Learned estimates of DFT results for known or invented materials (not first-principles results):

According to ML-r2SCAN+rVV10, single-layer MoTe2 on an AuAl2(111) electrode has a rigid work of separation of 0.63 J m-2.

At the ML-r2SCAN+rVV10 level, single-layer α-In2Se3 (octahedral In down) on a W(100) electrode shows a rigid work of separation of 5.52 J m-2.

At the ML-r2SCAN+rVV10 level, single-layer ZrSe2 on a Ti(0001) electrode shows a rigid work of separation of 2.65 J m-2.

At the ML-r2SCAN+rVV10 level, single-layer PtS2 on a Cu(111) electrode shows a rigid work of separation of 1.34 J m-2.

According to ML-r2SCAN+rVV10, single-layer ZrSe3 on a Pt(111) electrode has a rigid work of separation of 1.73 J m-2.

According to ML-r2SCAN+rVV10, monolayer α-In2Se3 (octahedral In down) on Ru(10-10) has a rigid work of separation of 3.99 J m-2.

At the ML-r2SCAN+rVV10 level, single-layer InSe on a Cd(10-10) electrode shows a rigid work of separation of 0.34 J m-2.

According to ML-r2SCAN+rVV10, single-layer InSe on a CoSi2(110) electrode has a rigid work of separation of 0.61 J m-2.

At the ML-r2SCAN+rVV10 level, monolayer WSSe (S side down) on Os(0001) shows a rigid work of separation of 1.36 J m-2.

According to ML-r2SCAN+rVV10, single-layer GeS on a ZrC(100) electrode has a rigid work of separation of 1.03 J m-2.

According to ML-r2SCAN+rVV10, single-layer SnSe on an Os(0001) electrode has a rigid work of separation of 2.51 J m-2.

According to ML-r2SCAN+rVV10, monolayer BiOBr on Sb(0001) has a rigid work of separation of 0.24 J m-2.

According to ML-r2SCAN+rVV10, single-layer Bi2Te3 on a Td-MoTe2 electrode has a rigid work of separation of 0.25 J m-2.

At the ML-r2SCAN+rVV10 level, single-layer ZrNCl on a CuZn(110) electrode shows a rigid work of separation of 0.28 J m-2.

At the ML-r2SCAN+rVV10 level, single-layer WSi2N4 on a graphite electrode shows a rigid work of separation of 0.35 J m-2.

At the ML-r2SCAN+rVV10 level, single-layer antimonene on a Fe(110) electrode shows a rigid work of separation of 1.65 J m-2.

At the ML-r2SCAN+rVV10 level, monolayer SnO on Nb(110) shows a rigid work of separation of 1.57 J m-2.

According to ML-r2SCAN+rVV10, single-layer ZrS3 on an AuAl2(111) electrode has a rigid work of separation of 1.83 J m-2.

At the ML-r2SCAN+rVV10 level, monolayer ZrS2 on Co(0001) shows a rigid work of separation of 1.44 J m-2.

According to ML-r2SCAN+rVV10, single-layer MoS2 on a HfSiS electrode has a rigid work of separation of 0.30 J m-2.

At the ML-r2SCAN+rVV10 level, monolayer PbI2 on Pd(100) shows a rigid work of separation of 1.61 J m-2.

At the ML-r2SCAN+rVV10 level, single-layer arsenene on a Tl(10-10) electrode shows a rigid work of separation of 0.42 J m-2.

At the ML-r2SCAN+rVV10 level, single-layer ZrNCl on a NiSi2(110) electrode shows a rigid work of separation of 0.28 J m-2.

According to ML-r2SCAN+rVV10, monolayer SnSe2 on TaN(100) has a rigid work of separation of 3.64 J m-2.